Output of a DFT surrogate for possibly hypothetical materials (not simulated directly)

We ran ML-r²SCAN on the manganese monosilicide/SiGe(001) metal-semiconductor junction and found that its interface energy is 2.2 J/m².
We ran ML-r²SCAN on the titanium monoboride/AlGaN2(0001) metal-semiconductor junction and found that its interface energy is -0.3 J/m².
When the palladium monogermanide/diamond(001) metal-semiconductor junction is calculated with ML-r²SCAN, the interface energy is 4.4 J/m².
We ran ML-r²SCAN on the calcium monosilicide/boron arsenide (001) metal-semiconductor junction and found that its interface energy is -0.3 J/m².
We ran ML-r²SCAN on ScGa on InAlP2(001) and found that its interface energy is -0.8 J/m².
When the Zr2Ga/aluminum antimonide (001) metal-semiconductor junction is calculated with ML-r²SCAN, the interface energy is 0.3 J/m².
We ran ML-r²SCAN on the TaPt3/aluminum phosphide (001) metal-semiconductor junction and found that its interface energy is 0.8 J/m².
When the trichromium silicide/gallium nitride (10-10) metal-semiconductor junction is calculated with ML-r²SCAN, the interface energy is 2.6 J/m².
We ran ML-r²SCAN on TaAl3 on Ge(111) and found that its interface energy is 1.2 J/m².
When the yttrium antimonide/InGaP2(110) metal-semiconductor junction is calculated with ML-r²SCAN, the interface energy is 0.1 J/m².
We ran ML-r²SCAN on the AuCu/gallium arsenide (001) metal-semiconductor junction and found that its interface energy is 0.8 J/m².
When the nickel antimonide/InAlAs2(001) metal-semiconductor junction is calculated with ML-r²SCAN, the interface energy is 0.9 J/m².
When the rhenium/zinc sulfide (001) metal-semiconductor junction is calculated with ML-r²SCAN, the interface energy is 1.7 J/m².
When the antimony/c-BN(110) metal-semiconductor junction is calculated with ML-r²SCAN, the interface energy is 3.4 J/m².
We ran ML-r²SCAN on the LaGa2/indium phosphide (001) metal-semiconductor junction and found that its interface energy is -0.3 J/m².
When the yttrium antimonide/cadmium telluride (001) metal-semiconductor junction is calculated with ML-r²SCAN, the interface energy is -0.2 J/m².
When the ErPt2/gallium arsenide (110) metal-semiconductor junction is calculated with ML-r²SCAN, the interface energy is 0.5 J/m².
We ran ML-r²SCAN on the AuCu3/aluminum nitride (0001) metal-semiconductor junction and found that its interface energy is 2.0 J/m².
We ran ML-r²SCAN on the vanadium dihydride/gallium arsenide (001) metal-semiconductor junction and found that its interface energy is 1.2 J/m².
When the Y5Si3/germanium(110) metal-semiconductor junction is calculated with ML-r²SCAN, the interface energy is -0.7 J/m².
When YAg on AlGaSb2(110) is calculated with ML-r²SCAN, the interface energy is -0.8 J/m².
We ran ML-r²SCAN on the HfPd3/AlGaAs2(110) metal-semiconductor junction and found that its interface energy is 1.1 J/m².
We ran ML-r²SCAN on Pd2Ge on ZnS(110) and found that its interface energy is 1.3 J/m².
When the NbCr2/cadmium sulfide (0001) metal-semiconductor junction is calculated with ML-r²SCAN, the interface energy is 0.1 J/m².